Rough figures, taken from calculations and perturbed at random

crystal  space group  case  method  remark  result
bixbyite In2O3  -  Zr substituting for In paired with an interstitial H atom at nearest-neighbour distance  approximate HSE06  -  binding energy (positive if they attract) (Zr_In(+1) + H_i(+1) → Zr_In–H_i(+2)) -0.05 eV
zinc-blende AlAs  F-43m  Be on Al's site next to a vacancy of Al  approximate HSE06  the host may rearrange around Be_Al–v_Al(0); Be_Al–v_Al can rearrange into a lower defect; v_Al can rearrange into a lower defect  binding energy (positive if they attract) (between neutral defects) 1.43 eV
h-BN  P63/mmc  Mg at a site normally held by B and Si substituting for B on neighbouring sites  approximate HSE06  the host may rearrange around Mg_B–Si_B(-1); the host may rearrange around Mg_B–Si_B(-2)  depth of the -1/-2 level below the CBM 1.81 eV
rhombohedral LaAlO3  -  complex of N at a site normally held by O and a vacancy on the Al sublattice at nearest-neighbour separation  approximate HSE06  -  ε(+1/-3) referenced to the valence band edge 2.48 eV
monoclinic HfO2  P21/c  Ta_Hf substitutional defect with an extra N atom between lattice sites as its nearest neighbour  approximate HSE06  Ta_Hf–N_i can rearrange into a lower defect; N_i(-3) can rearrange into a lower defect; the host may rearrange around N_i(-3); N_i can rearrange into a lower defect  binding energy (positive if they attract) (Ta_Hf(0) + N_i(-3) → Ta_Hf–N_i(-3)) 0.45 eV
cubic Sc2O3  -  single Si atom replacing Sc immediately neighbouring the Si_Sc substitutional defect  approximate HSE06  -  binding energy with pair and constituents neutral 1.03 eV
monoclinic ZrO2  P21/c  Al-on-Zr substitution and substitutional Sr on the Zr site on neighbouring sites  approximate HSE06  the host may rearrange around Al_Zr–Sr_Zr(-1)  transition level above valence band (-1/-3) 1.73 eV
Ga2O3  -  Fe_int in the +2 charge state, β-phase, unpaired electrons: 4  approximate r2SCAN  -  activation energy for migration (along [0 1 0]) 0.17 eV
α-quartz SiO2  -  F occupying one O site next to the F interstitial  approximate HSE06  F_i can rearrange into a lower defect  binding energy with the Fermi level at mid-gap 3.16 eV
rutile SnO2  -  Fe atom at an interstitial site carrying total charge +2, unpaired electrons: 4  approximate r2SCAN  In r2SCAN, at the highest saddle, a mostly filled level lies 0.29 eV above the host's conduction edge, so with that method's gap the defect may not hold this charge there  migration barrier (along [0 0 1]) 0.23 eV
bulk 2H-WS2  -  diffusing Cl interstitials carrying total charge -1  approximate r2SCAN  r2SCAN's barrier changed by -0.32 eV from the smaller supercell to the larger, so it may not be converged in the cell's size  rate-limiting migration barrier (within the (0 0 1) plane) 1.55 eV
4H-SiC  P63mc  complex of beryllium replacing a silicon atom and a phosphorus atom occupying a silicon site  approximate HSE06  -  binding energy, neutral complex from neutral partners 3.16 eV
diamond cubic Si  -  Bi replacing a Si atom paired with S at a Si site  approximate HSE06  -  E_B (neutral) 0.87 eV
HfZrO4  Pc  Zr vacancy beside a vacant O site, an ordered alloy  approximate HSE06  v_O–v_Zr(-6) may not be converged  -4/-6 transition level relative to the CBM (downward) 0.04 eV
MgO  Fm-3m  F_O-N_O pair  approximate HSE06  -  +2/+1 level below the conduction band minimum 6.3 eV
Y3Al5O12  Ia-3d  migration of interstitial antimony, garnet, charge +5  approximate HSE06  In r2SCAN a form with the displaced host atom further from the guest, or the host further rearranged, lies up to 0.6 eV below the lowest compact form  long-range migration barrier (in all three dimensions) 2.79 eV